BaPbSi2O6 (Cmcm)
functional: ML-DFT-r2SCAN
m_e*: 0.84 mₑ

LaYV₂O₈ (I-4m2, No. 119)
functional: ML-DFT-r2SCAN
m_e*: 1.13 mₑ

Cs₄Li₂IrRhCl₁₂ (P-1, No. 2)
functional: ML-r²SCAN+rVV10
m_e*: 3.2 mₑ

Ca3Ti6SnPb2O18 (P1)
functional: ML-DFT-r2SCAN
m_e*: 2.62 mₑ

TlTaSBr₄ (C2, No. 5)
functional: ML-r²SCAN+rVV10
m_e*: 1.25 mₑ

Sr4Tc3O10 (I4/mmm)
functional: ML-DFT-r2SCAN
m_e*: 1.00 mₑ

MgSnS₂ (Pmn2₁, No. 31)
functional: ML-DFT-r2SCAN
m_e*: 0.35 mₑ

BaZnSe2 (Pnma)
functional: ML-r²SCAN+rVV10
m_e*: 0.39 mₑ

Na₃(SeO₄)F (I4/mcm, No. 140)
functional: ML-DFT-r2SCAN
m_e*: 0.57 mₑ

SrLuCuSe₂S (Cmcm, No. 63)
functional: ML-r²SCAN, without spin-orbit coupling, over all directions
m_e*: 0.55 mₑ

TlCu3O2 (P-3m1)
functional: ML-DFT-r2SCAN
m_e*: 0.78 mₑ

AgIn₂I₃ (Pnma, No. 62)
functional: ML-DFT-r2SCAN
m_e*: 0.46 mₑ